Calculated results with some random noise added

Formula	System	Method	Transition level below conduction band (+2/0) [eV]
zinc-blende GaAs	Sn substituting for Ga beside an O atom occupying an As site	approximate HSE06	1.07